Machine-learning estimates, not calculations

Task: estimate the ML-predicted r2SCAN+rVV10 result for the Y₂C(0001)/TiGa₃(001) interface.
Answer: work of interfacial separation 2.73 J/m²

Task: estimate the ML-predicted r2SCAN+rVV10 result for the YbPd(111)/TiAl(110) interface.
Answer: work of interfacial separation 3.09 J/m²

Q: What does ML-predicted r2SCAN+rVV10 give for Ibam Ba2ZnSb2(010) on Fm-3m ScN(100)?
A: The work of interfacial separation is 0.57 J/m².

Q: What does ML-predicted r2SCAN+rVV10 give for I-43d Cu15Si4(110) on P63/mmc Hf(10-10)?
A: The work of interfacial separation is 3.9 J/m².

Q: What does ML-predicted r2SCAN+rVV10 give for the NiSb(101̄0)/YB₄(110) interface?
A: The work of interfacial separation is 2.34 J/m².

Task: estimate the ML-predicted r2SCAN+rVV10 result for Pm-3m K3OI(100) on F-43m BN(100).
Answer: work of interfacial separation 3.12 J/m²

Q: What does ML-predicted r2SCAN+rVV10 give for Ca(111) deposited on SrO(001) (remark: this method failed a lab check: a work of adhesion's change between two substrates)?
A: The work of separation (WoS) is 0.78 J/m².

Q: What does ML-predicted r2SCAN+rVV10 give for Pm-3m LiTl(100) on P42/mnm RuO2(100)?
A: The work of interfacial separation is 2.51 J/m².

Task: estimate the ML-predicted r2SCAN+rVV10 result for Ag(111) on IrO2(101) (rutile structure) (remark: this method has passed no lab check, and failed one on pairs that react).
Answer: work of separation (WoS) 1.48 J/m²

Q: What does ML-predicted r2SCAN+rVV10 give for the SnF₃(100)/MnO(100) interface?
A: The work of interfacial separation is 0.83 J/m².

Task: estimate the ML-predicted r2SCAN+rVV10 result for the Ti₂InN(0001)/Lu(101̄1) interface.
Answer: work of interfacial separation 3.21 J/m²

Task: estimate the ML-predicted r2SCAN+rVV10 result for the LiGa(111)/YGa₂(101̄1) interface.
Answer: work of interfacial separation 1.3 J/m²